Estimates, from a fitted model

For each compound: ML-estimated band gap energy [eV]; ML-estimated room-temperature thermal conductivity [W/(m K)]; ML-estimated low-frequency dielectric constant; ML-estimated shear modulus G [GPa]
Mg2GeTeO6: 4.69, 2.6, 8.7, 45
AgAl0.99Ga0.01Te2: 2.20, 1.2, 9.0, 17
NbO5.76S0.24Sr2Y: 3.35, 2.2, 31.0, 70
SbRh2Cl7F8: 1.69, 1.4, 4.85, 9
CsNa6LiS4O16: 7.27, 1.3, 6.4, 21
In0.96Ga0.04P: 1.42, 24, 12.5, 34
Cd0.07In0.93Te0.1As0.9: 0.53, 4.3, 15.4, 25
Mg2BeAs2 (P-3m1): 1.39, 4.6, 16.3, 37
EuH2NO5: 3.43, 2.0, 8.4, 22
Pb0.8Sn0.2Se0.63Te0.37: 0.09, 1.0, 337, 25
Cs4RuO4: 1.11, 0.9, 10.4, 12
Ba2GeTe2S2 (P21/m): 1.76, 0.9, 12.6, 15
Rb1.6Bi0.4O: 1.37, 0.9, 9.5, 10
InAg0.08Cu0.92SeS: 1.23, 2.6, 11.7, 23
Sb2S2.55Se0.45: 1.48, 1.0, 88, 17
CdS0.16O0.84 (P6_3mc): 1.87, 4.9, 13.1, 29
Sn(AuS)2: 1.22, 1.3, 16.4, 17
Bi7Pd3Se3O10: 0.69, 1.4, 45.3, 26
Cs2Te0.7O0.3: 2.34, 0.58, 8.3, 5.1
SrCdSiSe4: 2.91, 0.78, 10.7, 19
CoC2(ON)2: 3.86, 4.3, 5.4, 20
Al0.05Ga0.95N: 3.43, 48, 9.8, 120
Rb2SnTi3O9: 3.30, 1.9, 32.4, 54
AgTe8O5: 1.40, 1.1, 28.7, 18